compound, functional, remark, tensile modulus [GPa]
"amorphous Ge-S-As-Te (31 at.% S, 13 at.% As and 5 at.% Te, balance Ge)", ML-r2SCAN+rVV10, a learned potential made the glass, 42.3
amorphous tin indium tungsten hafnium oxide (Sn0.8In0.11W0.05Hf0.04O1.995), ML-r2SCAN+rVV10, a learned potential made the glass, 123
"amorphous Fe-P-Ba (29 at.% P and 8 at.% Ba, balance Fe)", ML-DFT (r2SCAN), a learned potential made the glass; the modulus is about 15% above a fully relaxed glass's, 100
"amorphous B-Se-S-Sb (19 at.% Se, 18 at.% S and 13 at.% Sb, balance B)", ML-r2SCAN+rVV10, a learned potential made the glass, 57
"amorphous hafnium aluminum tungsten oxide (Al/(Hf+Al+W) = 0.33, W/(Hf+Al+W) = 0.22)", ML-r2SCAN+rVV10, a learned potential made the glass, 105
"amorphous Nb-Si-Se (25 at.% Si and 24 at.% Se, balance Nb)", ML-r2SCAN+rVV10, a learned potential made the glass, 120
amorphous SiB0.409N0.864 (density 2.763 g/cm³), ML-r2SCAN+rVV10, a learned potential made the glass, 203
amorphous As64Sn36 oxide, ML-r2SCAN+rVV10, a learned potential made the glass, 63
amorphous Al49La26Ta22Ti3 oxide, ML-r2SCAN+rVV10, a learned potential made the glass, 105
"amorphous TiSiON (27.3 at.% Ti, 10.6 at.% Si, 34.8 at.% O and 27.3 at.% N)", ML-r2SCAN+rVV10, a learned potential made the glass, 150
"amorphous Se-Si-Ge-Sb (34 at.% Si, 12 at.% Ge and 8 at.% Sb, balance Se)", ML-r2SCAN+rVV10, a learned potential made the glass, 30.0
amorphous tantalum aluminum oxide (Ta0.91Al0.09O2.41), ML-r2SCAN+rVV10, a learned potential made the glass, 91
"amorphous ZrHfYON (20.1 at.% Zr, 14.7 at.% Hf, 3.9 at.% Y, 33.8 at.% O and 27.6 at.% N)", ML-r2SCAN+rVV10, a learned potential made the glass, 149
"amorphous Mo-Si-Ti-N (12 at.% Si, 8 at.% Ti and 4 at.% N, balance Mo)", ML-DFT (r2SCAN), a learned potential made the glass; the modulus is about 15% above a fully relaxed glass's, 183
amorphous Cu77Y23 oxide, ML-r2SCAN+rVV10, a learned potential made the glass, 84
"amorphous Se-As-Ge-Sb (15 at.% As, 11 at.% Ge and 5 at.% Sb, balance Se)", ML-r2SCAN+rVV10, a learned potential made the glass, 14.3